Values estimated by a neural network for materials that may not exist (not calculations):

Calculations on tetragonal Fe2Zn9In (#123) with ML-DFT-r2SCAN yield a single-crystal elastic constant C11 of 143 GPa.
Calculations on rhombohedral FeZrMnNi3 (#160) with ML-DFT-r2SCAN yield a single-crystal elastic constant C11 of 290 GPa.
With ML-r²SCAN+rVV10, we obtain for monoclinic La4GeSbS2 (#10) a single-crystal elastic constant C11 of 118 GPa.
With ML-DFT-r2SCAN, we obtain for Zr5SnGePd6 (C2/m) a single-crystal elastic constant C11 of 207 GPa.
Calculations on rhombohedral Mn6Fe2CoNi3N12 (#166) with ML-DFT-r2SCAN yield a single-crystal elastic constant C11 of 413 GPa.
With ML-r²SCAN+rVV10, we obtain for monoclinic Cs4Ca(P2N6)2 (#15) a single-crystal elastic constant C11 of 124 GPa.
Calculations on orthorhombic Si4Al3Y (#25) with ML-DFT-r2SCAN yield a single-crystal elastic constant C11 of 154 GPa.
With ML-DFT-r2SCAN, we obtain for orthorhombic NbMo2Al (#65) a single-crystal elastic constant C11 of 339 GPa.
Calculations on orthorhombic Ba2IrPdNi4 (#38) with ML-DFT-r2SCAN yield a single-crystal elastic constant C11 of 163 GPa.
Calculations on tetragonal IrCuZr (#129) with ML-DFT-r2SCAN yield a single-crystal elastic constant C11 of 248 GPa.
Calculations on As3Pb2ICl10F8 (Cm) with ML-r²SCAN+rVV10 yield a single-crystal elastic constant C11 of 26 GPa.
With ML-DFT-r2SCAN, we obtain for tetragonal LaAuGa2 (#123) a single-crystal elastic constant C11 of 121 GPa.
Calculations on monoclinic BaLaMnN4 (#11) with ML-DFT-r2SCAN yield a single-crystal elastic constant C11 of 110 GPa.
Calculations on hexagonal strontium monohydride (SrH) (#187) with ML-DFT-r2SCAN yield a single-crystal elastic constant C11 of 48 GPa.
Calculations on cubic ZnMnCo2 (#225) with ML-DFT-r2SCAN yield a single-crystal elastic constant C11 of 223 GPa.
Calculations on orthorhombic Ta2HfSe2 (#25) with ML-DFT-r2SCAN yield a single-crystal elastic constant C11 of 214 GPa.